Task: estimate the ML-HSE06 result for SnZnCaNaP3 (Pbam).
Answer: predicted band-gap energy 1.17 eV

Task: estimate the ML-r2SCAN result for ThSc8La7O24 (P-1).
Answer: incompressibility 166 GPa

Q: What does ML-r2SCAN give for PdPO5H (P-1)?
A: The electron effective mass m* is 2.17 mₑ.

Q: What does ML-r2SCAN+rVV10 give for (SnO2)0.517(In2O3)0.232(Bi2O3)0.093(ZnO)0.159 glass (remark: a learned potential made the glass)?
A: The volumetric mass density is 6.92 g cm⁻³.

Task: estimate the ML-r2SCAN result for Zn3Na2Te4 (Pm).
Answer: incompressibility 29.4 GPa

Task: estimate the ML-HSE06 result for Sc3KO5 (Cmcm).
Answer: high-frequency dielectric constant ε∞ 3.59

Task: estimate the ML model of the study of a defect (r2SCAN+rVV10, against HSE06's band edges, with one trapped carrier's self-interaction removed) result for Ga on Ge's site in GeS2 (P21/c) (remark: further charges may be stable).
Answer: formation energy of the defect with the Fermi level at mid-gap, under growth conditions that favour it 0.40 eV

Task: estimate the ML-r2SCAN+rVV10 with HSE06 band edges result for a substitutional aluminum impurity at the magnesium site in Hg2MgSe3 (Imm2) (remark: further charges may be stable).
Answer: (+1/0) donor level above the valence band 0.96 eV

Q: What does ML-r2SCAN+rVV10 give for Ga18Ge30Se52 glass (remark: a learned potential made the glass)?
A: The volumetric mass density is 4.81 g cm⁻³.

Q: What does ML-r2SCAN+rVV10 give for Pb2TeCl2 (Pnnm)?
A: The electron effective mass m* is 0.36 mₑ.

Q: What does ML-r2SCAN+rVV10 give for the Re–W antisite pair in Re3WO8 (P-6m2) (charge: 0)?
A: The total energy change on exchanging the positions of two nearby atoms is 0.17 eV.

Q: What does ML-r2SCAN on a learned potential's paths give for vanadium vacancy (v_V) diffusion in V5O12 (P1) (ion charge: 3, path: the easiest)?
A: The migration energy ΔEm is 1.86 eV.

Task: estimate the ML-r2SCAN on a learned potential's paths result for diffusion of interstitial gallium in Ga2Ag9Sr (I41/amd) (path: the easiest).
Answer: migration energy ΔEm 0.39 eV

Q: What does ML-r2SCAN give for non-crystalline Zr58Y42 (remark: a learned potential made the glass)?
A: The energy of formation is 0.16 eV/atom.

Q: What does ML-r2SCAN give for the AgPSe2 (01-15) surface (R-3m)?
A: The specific surface energy is 0.14 J/m^2.

Task: estimate the ML-r2SCAN result for non-crystalline Cu63Co17Si10B10 (remark: a learned potential made the glass; the modulus is about 15% above a fully relaxed glass's).
Answer: tensile modulus 109 GPa